Approximate values from a learned model for possibly hypothetical materials (not first-principles results):

At the ML-r²SCAN+U+rVV10 level, WCrO6 (P1) shows an estimated band gap Eg of 2.11 eV.